Estimated by a model fitted to DFT

* YGe(001)/Ba2Nb5O9(001): ML-r2SCAN+rVV10 interfacial work of separation 1.41 J/m^2
* Pm-3m RuAl(111) on Pbam Y4C5(010): ML-r2SCAN+rVV10 interfacial work of separation 4.45 J/m^2
* V(110)/Na2Se(111): ML-r2SCAN+rVV10 (remark: this method failed a lab check: work of separation) interfacial work of separation 0.68 J/m^2
* Fe2B(001)/Tc(10-11): ML-r2SCAN+rVV10 interfacial work of separation 5.81 J/m^2
* BaS3(001)/ZnO2H2(001): ML-r2SCAN+rVV10 interfacial work of separation 0.8 J/m^2
* hexagonal C(0001)/Cr2AlC(10-10): ML-r2SCAN+rVV10 interfacial work of separation 0.3 J/m^2
* NiSi2(110)/Nb3Pt(110): ML-r2SCAN+rVV10 interfacial work of separation 4.64 J/m^2
* Ru(0001)/B-terminated MgB2(0001) stack: ML-r2SCAN+rVV10 (remark: this method has passed no lab check, and failed one on pairs that react) interfacial work of separation 5.67 J/m^2
* F-43m GaSb(110) on P63/mmc Na3P(0001): ML-r2SCAN+rVV10 interfacial work of separation 0.39 J/m^2
* Sr(111)/RhSi(110) stack: ML-r2SCAN+rVV10 (remark: this method has passed no lab check, and failed one on pairs that react) interfacial work of separation 2.22 J/m^2
* P63/mmc Ru(0001) on Cmcm BaZnOS(011): ML-r2SCAN+rVV10 (remark: this method failed a lab check: work of separation) interfacial work of separation 1.42 J/m^2
* Tl(0001)/HfC(110) stack: ML-r2SCAN+rVV10 (remark: this method has passed no lab check, and failed one on pairs that react) interfacial work of separation 1.97 J/m^2